formula; symmetry; case; theory; activation energy for migration [eV]
YFeSc2O6; Ibca; Y migration by the vacancy mechanism, charge: 2, path: the easiest; ML-HSE06 on a learned potential's paths; 2.1
Ga3Pb3Si2SbO14; P321, trigonal; migration of the Pb interstitial, ion charge: 2, path: the easiest; ML-HSE06 on a learned potential's paths; 0.3
KTeO11N3; C2/c, monoclinic; K diffusion via vacancies, ion charge: 1, path: the easiest; ML-r2SCAN on a learned potential's paths; 0.9
Ti2Sc2O7; Fd-3m, cubic; O diffusion via vacancies, ion charge: -2, path: the easiest; ML-r2SCAN on a learned potential's paths; 0.4
AuFr5O2Te; P4/mmm, tetragonal; Au diffusion via vacancies, ion charge: 2, path: the easiest; ML-HSE06 on a learned potential's paths; 1.2
Cu2GeO3; P63/m, hexagonal; migration of the Cu interstitial, ion charge: 2, path: the easiest; ML-HSE06 on a learned potential's paths; 0.3
CuAlO2; P-6m2; Cu migration by the vacancy mechanism, charge: 1, path: the easiest; ML-HSE06 on a learned potential's paths; 1.0
Mn2NiGe; Imm2; Mn migration by the vacancy mechanism, path: the easiest; ML-r2SCAN on a learned potential's paths; 0.8
GaB15As8P8; C2; As migration by the interstitial mechanism, charge: 3, path: the easiest; ML-r2SCAN on a learned potential's paths; 0.7
Cr10Al5Nd9O36; Pmn21, orthorhombic; Nd diffusion via vacancies, ion charge: 3, path: the easiest; ML-HSE06 on a learned potential's paths; 3.8
In3Ga5Co2Sb20Au10; I-42m, tetragonal; migration of the Au interstitial, ion charge: 1, path: the easiest; ML-r2SCAN+rVV10 on a learned potential's paths; 0.5
Fe3Si; Pm-3n, cubic; Fe diffusion via vacancies, path: the easiest; ML-r2SCAN on a learned potential's paths; 0.8
LaOP3; Aem2; La migration by the vacancy mechanism, charge: 3, path: the easiest; ML-HSE06 on a learned potential's paths; 2.0
CuDyBaCs10Ge7Te3; Cmcm, orthorhombic; migration of the Cu interstitial, ion charge: 1, path: the easiest; ML-r2SCAN+rVV10 on a learned potential's paths; 0.6
PtZn3As4; P-43m, cubic; migration of the Pt interstitial, ion charge: 3, path: the easiest; ML-r2SCAN on a learned potential's paths; 0.8
Fe15O16; P2/m, monoclinic; O diffusion via vacancies, ion charge: 2, path: the easiest; ML-HSE06 on a learned potential's paths; 0.9
PbO; Fm-3m, cubic; Pb diffusion via vacancies, ion charge: 2, path: the easiest; ML-r2SCAN on a learned potential's paths; 1.4
CdBa2Sb2; Ibam, orthorhombic; Cd diffusion via vacancies, ion charge: 2, path: the easiest; ML-HSE06 on a learned potential's paths; 1.3
Ir2AsSe; P63/mmc, hexagonal; Se diffusion via vacancies, path: the easiest; ML-r2SCAN on a learned potential's paths; 2.2
CuYBaO3; P2/c, monoclinic; Ba diffusion via vacancies, ion charge: 2, path: the easiest; ML-HSE06 on a learned potential's paths; 1.4
Tc2Ga2Mg2O9; P-3c1, trigonal; Mg diffusion via vacancies, ion charge: 3, path: the easiest; ML-HSE06 on a learned potential's paths; 1.7
Zn2AlBa3; R3, rhombohedral; migration of the Al interstitial, path: the easiest; ML-r2SCAN on a learned potential's paths; 0.5
Tb5O4(SeO3)2I3; C2/m; I migration by the interstitial mechanism, charge: -1, path: the easiest; ML-HSE06 on a learned potential's paths; 0.7
AuLa2Na6KO7; P21, monoclinic; Au diffusion via vacancies, ion charge: 2, path: the easiest; ML-r2SCAN on a learned potential's paths; 1.5
TcPbO3; R-3c, rhombohedral; O diffusion via vacancies, ion charge: -2, path: the easiest; ML-r2SCAN+rVV10 on a learned potential's paths; 0.9
In2Mn2O7; Fd-3m; In migration by the vacancy mechanism, charge: 3, path: the easiest; ML-r2SCAN+U on a learned potential's paths; 2.0
P3N3Cl3F3; Cmc21, orthorhombic; migration of the F interstitial, ion charge: -1, path: the easiest; ML-r2SCAN on a learned potential's paths; 0.3
ZrVCr; Imma; Cr migration by the interstitial mechanism, path: the easiest; ML-r2SCAN on a learned potential's paths; 0.3
V4BaO9; P4/n, tetragonal; Ba diffusion via vacancies, ion charge: 2, path: the easiest; ML-HSE06 on a learned potential's paths; 3.2
ScN; F-43m, cubic; Sc diffusion via vacancies, ion charge: 3, path: the easiest; ML-HSE06 on a learned potential's paths; 1.8
Nb2BaO6; Pbam, orthorhombic; Ba diffusion via vacancies, ion charge: 2, path: the easiest; ML-r2SCAN on a learned potential's paths; 3.1
Sr2BeS3; Pnma; Be migration by the vacancy mechanism, charge: 2, path: the easiest; ML-r2SCAN on a learned potential's paths; 1.7